pyrochlore Ni2Hg2OF6
functional: ML-r2SCAN+U shifted to the HSE06 gap
photovoltaic efficiency limit of a 0.5 μm film from direct optical transitions: 2.1 %

NaCu2AmF8 (I422)
functional: ML-r2SCAN shifted to the HSE06 gap
photovoltaic efficiency limit of a 0.5 μm film from direct optical transitions: 2.4 %

orthorhombic Al3CdSb5 (Pna21)
functional: ML-r2SCAN+rVV10 shifted to the HSE06 gap
photovoltaic efficiency limit of a 0.5 μm film from direct optical transitions: 24.3 %

LiAg2Bi3Se6 (C2/m)
functional: ML-r2SCAN shifted to the HSE06 gap
photovoltaic efficiency limit of a 0.5 μm film from direct optical transitions: 14.6 %

monoclinic Sn2Ga2S5 (C2/m)
functional: ML-r2SCAN+rVV10 shifted to the HSE06 gap
photovoltaic efficiency limit of a 0.5 μm film from direct optical transitions: 19.6 %

monoclinic GaAlSc2S2O4 (P21/m)
functional: ML-r2SCAN shifted to the HSE06 gap
photovoltaic efficiency limit of a 0.5 μm film from direct optical transitions: 0.2 %

triclinic AlInMgTe2Se2 (P1)
functional: ML-r2SCAN+rVV10 shifted to the HSE06 gap
photovoltaic efficiency limit of a 0.5 μm film from direct optical transitions: 10.4 %

triclinic C2H6CuO2PS2 (P-1)
functional: ML-r2SCAN+rVV10 shifted to the HSE06 gap
photovoltaic efficiency limit of a 0.5 μm film from direct optical transitions: 1.0 %

orthorhombic ordered Rb0.75K0.25F (Cmmm)
functional: ML-r2SCAN shifted to the HSE06 gap
photovoltaic efficiency limit of a 0.5 μm film from direct optical transitions: 0.0 %

tetragonal BiCuInO4 (I-4)
functional: ML-r2SCAN shifted to the HSE06 gap
photovoltaic efficiency limit of a 0.5 μm film from direct optical transitions: 7.2 %

triclinic MnSrSiO5 (P-1)
functional: ML-r2SCAN shifted to the HSE06 gap
photovoltaic efficiency limit of a 0.5 μm film from direct optical transitions: 4.7 %

rhombohedral Be4NaP3 (R-3m)
functional: ML-r2SCAN shifted to the HSE06 gap
photovoltaic efficiency limit of a 0.5 μm film from direct optical transitions: 4.0 %

orthorhombic MoK3O4F (Pnma)
functional: ML-r2SCAN shifted to the HSE06 gap
photovoltaic efficiency limit of a 0.5 μm film from direct optical transitions: 0.0 %

monoclinic FeGdOS2 (C2/m)
functional: ML-r2SCAN shifted to the HSE06 gap
photovoltaic efficiency limit of a 0.5 μm film from direct optical transitions: 25.1 %

Mg3MoO6 (C2/m)
functional: ML-r2SCAN shifted to the HSE06 gap
photovoltaic efficiency limit of a 0.5 μm film from direct optical transitions: 0.4 %

monoclinic NpMgAc2H2O7 (C2/c)
functional: ML-r2SCAN shifted to the HSE06 gap
photovoltaic efficiency limit of a 0.5 μm film from direct optical transitions: 0.3 %